Estimates for ideal, clean interfaces

{"compound": "Ti(10-11)/TaAs2(10-1) interface", "method": "estimated r2SCAN+rVV10", "work of separation [J/m²]": 4}
{"compound": "Cmcm Nb2B3(010) on Pm-3m ScPt3(100)", "method": "estimated r2SCAN+rVV10", "work of separation [J/m²]": 4.78}
{"compound": "CoSn(0001)/La10Si8O3(10-10) interface", "method": "estimated r2SCAN+rVV10", "work of separation [J/m²]": 2.93}
{"compound": "orthorhombic SrZrO3(001)/AgGaS2(101) interface", "method": "estimated r2SCAN+rVV10", "work of separation [J/m²]": 1.28}
{"compound": "I4/mcm W5Si3(101) on C2/m Pt3Si(11-1)", "method": "estimated r2SCAN+rVV10", "work of separation [J/m²]": 3.95}
{"compound": "NiAl(110) on YVO4(110) (zircon structure)", "method": "estimated r2SCAN+rVV10", "remark": "this method failed a lab check: a work of adhesion's change between two substrates", "work of separation [J/m²]": 0.8}
{"compound": "TiC(100)/InNbO4(11-1) interface", "method": "estimated r2SCAN+rVV10", "remark": "this method failed a lab check: work of separation", "work of separation [J/m²]": 1.27}
{"compound": "I4/m Nb5Te4(110) on Ia-3 Dy2O3(110)", "method": "estimated r2SCAN+rVV10", "remark": "this method failed a lab check: work of separation", "work of separation [J/m²]": 0.78}
{"compound": "I41/amd TiO2(112) on I-42d ZnGeP2(100)", "method": "estimated r2SCAN+rVV10", "work of separation [J/m²]": 0.86}
{"compound": "cubic ZrO2(111)/ilmenite-type CaSnO3(0001) interface", "method": "estimated r2SCAN+rVV10", "work of separation [J/m²]": 0.6}
{"compound": "MnAs(10-10)/TiGa3(112) interface", "method": "estimated r2SCAN+rVV10", "work of separation [J/m²]": 1.75}
{"compound": "Y(0001) on LaAlO3(10−10) (rhombohedral perovskite structure)", "method": "estimated r2SCAN+rVV10", "remark": "this method failed a lab check: a work of adhesion's change between two substrates", "work of separation [J/m²]": 1.91}
{"compound": "Hf5Ge3(10-10)/Fe(110) interface", "method": "estimated r2SCAN+rVV10", "work of separation [J/m²]": 4.34}
{"compound": "I41/amd YSi2(001) on I-4 ZnAl2Te4(100)", "method": "estimated r2SCAN+rVV10", "remark": "this method failed a lab check: work of separation", "work of separation [J/m²]": 0.3}
{"compound": "BiI3(01-12)/Li3P(10-10) interface", "method": "estimated r2SCAN+rVV10", "work of separation [J/m²]": 0.78}
{"compound": "HgCdTe2(112) [zincblende (110)]/Li3N(11-20) interface", "method": "estimated r2SCAN+rVV10", "work of separation [J/m²]": 1.38}
{"compound": "CoSi2(111)/Hf(10-10) interface", "method": "estimated r2SCAN+rVV10", "work of separation [J/m²]": 4.03}
{"compound": "YFeO3(100)/Ca2Nb2O7(110) interface", "method": "estimated r2SCAN+rVV10", "work of separation [J/m²]": 1.18}
{"compound": "Pd7Se2(100)/Rb2S(111) interface", "method": "estimated r2SCAN+rVV10", "remark": "this method failed a lab check: work of separation", "work of separation [J/m²]": 0.76}
{"compound": "Sc3InN(110)/DyNiSb(110) interface", "method": "estimated r2SCAN+rVV10", "remark": "this method failed a lab check: work of separation", "work of separation [J/m²]": 2.35}
{"compound": "C2221 Y3TaO7(010) on R-3c PrAlO3(01-12)", "method": "estimated r2SCAN+rVV10", "work of separation [J/m²]": 2.02}
{"compound": "Pm-3m ScRh3(100) on P4/mmm CoPt(001)", "method": "estimated r2SCAN+rVV10", "work of separation [J/m²]": 5.63}
{"compound": "CoGe2(111)/GaP(100) interface", "method": "estimated r2SCAN+rVV10", "remark": "this method failed a lab check: work of separation", "work of separation [J/m²]": 2.05}
{"compound": "MnAl(001)/Cu3NbS4(100) interface", "method": "estimated r2SCAN+rVV10", "remark": "this method failed a lab check: work of separation", "work of separation [J/m²]": 1.62}
{"compound": "TmMg(100)/monoclinic Ga2O3(100) interface", "method": "estimated r2SCAN+rVV10", "remark": "this method failed a lab check: work of separation", "work of separation [J/m²]": 2.12}
{"compound": "Ta2N(0001)/TiH2(101) interface", "method": "estimated r2SCAN+rVV10", "work of separation [J/m²]": 4.34}
{"compound": "RbLuO2(0001)/ZnF2(101) interface", "method": "estimated r2SCAN+rVV10", "work of separation [J/m²]": 0.44}
{"compound": "P6/mmm VB2(10-12) on P42/mnm FeGa3(001)", "method": "estimated r2SCAN+rVV10", "remark": "this method failed a lab check: work of separation", "work of separation [J/m²]": 3.51}
{"compound": "VNi3(112)/RuAl2(111) interface", "method": "estimated r2SCAN+rVV10", "remark": "this method failed a lab check: work of separation", "work of separation [J/m²]": 3.69}
{"compound": "W-terminated WC(0001)/Ru(0001) interface", "method": "estimated r2SCAN+rVV10", "remark": "this method has passed no lab check, and failed one on pairs that react", "work of separation [J/m²]": 6.07}
{"compound": "TaRuSb(110)/MgSc2S4(110) interface", "method": "estimated r2SCAN+rVV10", "work of separation [J/m²]": 1.58}
{"compound": "Im-3m Nb(100) on Fm-3m Co2MnGa(110)", "method": "estimated r2SCAN+rVV10", "work of separation [J/m²]": 4.19}